Estimated by a model fitted to DFT

[ML-HSE06] zinc-blende GaAs [F-43m], O_As-Co_i complex (remark: shallow levels aren't counted): energy of the +2/0 transition below the conduction band bottom = 0.91 eV
[estimated HSE06] rutile TiO2, nearest-neighbor pair of interstitial lithium and zinc substituting for titanium (remark: shallow levels aren't counted): CBM-referenced depth of ε(+2/+1) = 3.18 eV
[ML-HSE06] theta-Al2O3 [C2/m], B-on-Al substitution paired with the Si_O substitutional defect at nearest-neighbour distance (remark: shallow levels aren't counted): distance of the +4/+2 level below the conduction band = 4.52 eV
[ML-HSE06] tetragonal SrTiO3 [I4/mcm], Cu substituting for Sr paired with the Re-on-Sr substitution at nearest-neighbour distance (remark: shallow levels aren't counted): +4/+3 transition level relative to the CBM (downward) = 2.5 eV
[surrogate HSE06] litharge-type SnO, Mn_Sn-Zn_Sn complex (remark: shallow levels aren't counted): distance of the 0/-1 level below the conduction band = 0.35 eV
[ML-estimated HSE06] hexagonal GaN, interstitial Cr atom and a single Zn atom replacing Ga on neighbouring sites (remark: shallow levels aren't counted): ε(+2/+1) measured down from the conduction band edge = 2.04 eV
[ML-HSE06] quartz-type GeO2, Si_Ge-Sr_Ge pair (remark: shallow levels aren't counted): +1/0 transition level relative to the CBM (downward) = 4.31 eV
[ML-HSE06] wurtzite AlN [P63mc], complex of Mo substituting for Al and interstitial Li at nearest-neighbour separation (remark: shallow levels aren't counted): energy of the +2/+1 transition below the conduction band bottom = 2.96 eV
[ML-HSE06] beta-Ga2O3 [C2/m], complex of the Hf_Ga substitutional defect and P at a site normally held by Ga at nearest-neighbour separation (remark: shallow levels aren't counted): transition level below conduction band (+3/+1) = 0.94 eV
[ML-predicted HSE06] Hf0.5Zr0.5O2 in hafnia's polar orthorhombic form, with Hf and Zr in alternate (001) planes, Be_Zr-W_Zr complex (remark: shallow levels aren't counted): transition level below conduction band (0/-1) = 1.99 eV
[ML-estimated HSE06] Si2N2O [Cmc21], sodium replacing a silicon atom next to a H_i interstitial (remark: shallow levels aren't counted): charge transition level (0/-1) below the conduction band minimum = 4.84 eV
[ML-HSE06] A-La2O3, As_O-Cd_La complex (remark: shallow levels aren't counted): depth of the +6/+4 level below the CBM = 4.3 eV